Calculated results with some random noise added

We ran approximate HSE on a defect pair of a silicon atom occupying a gallium lattice site and a germanium atom occupying a gallium lattice site (Si_Ga–Ge_Ga) in beta-gallium sesquioxide [C2/m, monoclinic] and found that its complex binding energy (Fermi level at the host's own trapped hole's level, positive = bound) is -0.34 eV.
When Sr on Hf's site next to interstitial Cu in monoclinic HfO2 [P21/c] is calculated with approximate HSE, the complex binding energy (Fermi energy at mid-gap, positive = bound) is 1.02 eV.
When a defect pair of a gallium atom occupying an aluminum lattice site and a gallium atom occupying an aluminum lattice site (Ga_Al–Ga_Al) in corundum (aluminum(III) oxide) is calculated with approximate HSE (remark: some electrons of Ga_Al–Ga_Al(-2) may be the host's own; some electrons of Ga_Al(-2) may be the host's own), the complex binding energy (Ga_Al′′ + Ga_Al× -> (Ga_Al–Ga_Al)′′, positive = bound) is 0.01 eV.
We ran approximate HSE on Ge on Si's site next to Te on Si's site in diamond cubic Si [Fd-3m] and found that its complex binding energy (neutral pair from neutral constituents, positive = bound) is 0.06 eV.
When B on Al's site next to O on N's site in wurtzite AlN [P63mc] is calculated with approximate HSE, the complex binding energy (B_Al× + O_N• -> (B_Al–O_N)•, positive = bound) is 0.16 eV.
When a vacancy of O next to a vacancy of Zn in InGaZnO4 [P2/m] (an ordered alloy) is calculated with approximate HSE, the complex binding energy (v_O•• + v_Zn′ -> (v_O–v_Zn)•, positive = bound) is 1.36 eV.
When a defect pair of interstitial lithium and a missing silicon atom (Liᵢ–v_Si) in low quartz (silicon(IV) oxide) is calculated with approximate HSE (remark: the host may rearrange around v_Si–Li_i(+1)), the complex binding energy (v_Si× + Liᵢ• -> (v_Si–Liᵢ)•, positive = bound) is -0.28 eV.
We ran approximate HSE on a defect pair of a substitutional sulfur dopant and a substitutional magnesium dopant (S_C–Mg_C) in carbon (C) [Fd-3m, cubic] and found that its complex binding energy (Mg_C′ + S_C•• -> (Mg_C–S_C)•, positive = bound) is 4.34 eV.
When a defect pair of interstitial fluorine and a magnesium atom occupying a gallium lattice site (Fᵢ–Mg_Ga) in wurtzite gallium mononitride [P6₃mc, hexagonal] is calculated with approximate HSE (remark: Mg_Ga–F_i can rearrange into a lower defect; F_i can rearrange into a lower defect), the complex binding energy (neutral pair from neutral constituents, positive = bound) is 1.87 eV.
We ran approximate HSE on N on C's site next to Si on C's site in 4H-SiC [P63mc] and found that its complex binding energy (neutral pair from neutral constituents, positive = bound) is -0.14 eV.
We ran approximate HSE on Al on In's site next to Ge on In's site in bixbyite In2O3 [Ia-3] and found that its complex binding energy (Al_In× + Ge_In• -> (Al_In–Ge_In)•, positive = bound) is -0.48 eV.
When a defect pair of a tantalum atom occupying a hafnium lattice site and a strontium atom occupying a hafnium lattice site (Ta_Hf–Sr_Hf) in hafnium zirconate (HfZrO₄) [Pc, monoclinic] (ordered alloy) is calculated with approximate HSE, the complex binding energy (Sr_Hf′′ + Ta_Hf′ -> (Sr_Hf–Ta_Hf)′′′, positive = bound) is -0.47 eV.
When a defect pair of an antimony atom occupying a tin lattice site and a niobium atom occupying a tin lattice site (Sb_Sn–Nb_Sn) in rutile tin(IV) oxide [P4₂/mnm, tetragonal] is calculated with approximate HSE, the complex binding energy (Nb_Sn• + Sb_Sn• + e⁻ -> (Nb_Sn–Sb_Sn)•, positive = bound) is -0.52 eV.
We ran approximate HSE on a defect pair of a missing oxygen atom and a boron atom occupying a magnesium lattice site (v_O–B_Mg) in B1 magnesium monoxide (remark: B_Mg–v_O can rearrange into a lower defect) and found that its complex binding energy (B_Mg• + v_O•• -> (B_Mg–v_O)•••, positive = bound) is 0.51 eV.